Estimates for ideal, clean interfaces

* I4/mmm WSi2(101) on Fm-3m Ag(111): ML-r2SCAN+rVV10 interface separation energy 2.28 J m⁻²
* film of hexagonal Tc(0001) on cubic ZrN(100): ML-r2SCAN+rVV10 interface separation energy 3.13 J m⁻²
* film of B3 BeTe(110) on tetragonal AgLaOS(001): ML-r2SCAN+rVV10 interface separation energy 0.64 J m⁻²
* Pm-3n Mo3Ge(100) on I41/amd YSi2(001): ML-r2SCAN+rVV10 interface separation energy 3.46 J m⁻²
* film of hexagonal Hf5Si3(0001) on MAX-phase Ti2GaN(0001): ML-r2SCAN+rVV10 interface separation energy 4.44 J m⁻²
* film of orthorhombic CrB(111) on rhombohedral YOF(0001): ML-r2SCAN+rVV10 (remark: this method failed a lab check: work of separation) interface separation energy 0.53 J m⁻²
* R3c BiFeO3(11-20) on Fm-3m CaF2(110): ML-r2SCAN+rVV10 interface separation energy 1.11 J m⁻²
* film of tetragonal WSi2(001) on monoclinic NbAs2(001): ML-r2SCAN+rVV10 interface separation energy 3.64 J m⁻²
* film of body-centered cubic Na(110) on cubic TaIr3(111): ML-r2SCAN+rVV10 interface separation energy 1.63 J m⁻²
* Fm-3m Co2MnSn(110) on Fddd InOF(011): ML-r2SCAN+rVV10 (remark: this method failed a lab check: work of separation) interface separation energy 1.34 J m⁻²
* film of WC-type ZrTe(10-11) on orthorhombic SiS2(010): ML-r2SCAN+rVV10 (remark: this method failed a lab check: work of separation) interface separation energy 0.96 J m⁻²
* film of orthorhombic SrCaGe(001) on orthorhombic Sr2Sn(100): ML-r2SCAN+rVV10 interface separation energy 0.79 J m⁻²
* film of tetragonal NbP(001) on cubic Ca(111): ML-r2SCAN+rVV10 interface separation energy 2.26 J m⁻²
* Ba(110) on Na2O(110) (antifluorite structure): ML-r2SCAN+rVV10 (remark: this method failed a lab check: a work of adhesion's change between two substrates) work of interfacial separation per unit area 0.83 J m⁻²
* Pnma TiSi(001) on Pbam Y4C5(110): ML-r2SCAN+rVV10 interface separation energy 2.77 J m⁻²
* film of face-centered cubic Pd(110) on hexagonal LaSeF(10-10): ML-r2SCAN+rVV10 (remark: this method failed a lab check: work of separation) interface separation energy 0.68 J m⁻²